Machine-learning estimates, not calculations

ML-HSE06 predicts that the fluorine–indium complex (F_O–In_Sr) in antiferrodistortive TiSrO3 has a binding energy for F_O[+1] + In_Sr[0] → (F_O-In_Sr)[+1] (positive means attraction) of -0.06 eV. ML-estimated HSE06 gives the barium–germanium complex (Ba_C–Ge_Si) in 3C-SiC a binding energy for Fermi level at the conduction band minimum (positive means attraction) of 0.18 eV. ML-r2SCAN gives chromium hopping between interstitial positions in GaN (q = +2) a migration barrier of 1.36 eV. ML-HSE06 gives the molybdenum–tantalum complex (Mo_Hf–Ta_Hf) in HfO2 (Pca2_1) a binding energy for Mo_Hf[+2] + Ta_Hf[+1] → (Mo_Hf-Ta_Hf)[+3] (positive means attraction) of -0.08 eV. ML-predicted HSE06 predicts that the copper–lithium complex (Cu_i–Li_i) in monoclinic Ga2O3 has a binding energy for Cu_i[-1] + Li_i[+1] → (Cu_i-Li_i)[0] (positive means attraction) of 0.89 eV. ML-estimated HSE06 gives Si on Cu's site next to a vacancy of O in Cu2O (Pn-3m) (remark: shallow levels aren't counted) a (0/-1) thermodynamic transition level above the valence band edge of 1.81 eV. ML-HSE06 predicts that C on Hf's site next to F on O's site in HfSiO4 (I41/amd) has a binding energy for neutral pair from neutral constituents (positive means attraction) of 3 eV. estimated HSE06 gives the lithium–oxygen complex (Li_i–O_i) in GaAs a binding energy for Li_i[+1] + O_i[0] → (Li_i-O_i)[+1] (positive means attraction) of 0.26 eV. ML-HSE06 gives tin incorporated on the zinc sublattice next to a vanadium interstitial defect in ZnO a binding energy for Sn_Zn[+2] + vanadium_i[+2] → (Sn_Zn-vanadium_i)[+4] (positive means attraction) of -1.61 eV. ML-estimated HSE06 predicts that the cobalt–manganese complex (Co_i–Mn_i) in Si (remark: shallow levels aren't counted) has a (+1/0) thermodynamic transition level above the valence band edge of 0.81 eV. estimated HSE06 predicts that the vacancy–manganese complex (Va_As–Mn_i) in AlAs has a binding energy for Va_As[-1] + Mn_i[+1] → (Va_As-Mn_i)[0] (positive means attraction) of 1.87 eV. surrogate r2SCAN predicts that nitrogen-vacancy-assisted migration of nitrogen-site sulfur in AlN (q = 0) has a migration barrier of 5.14 eV.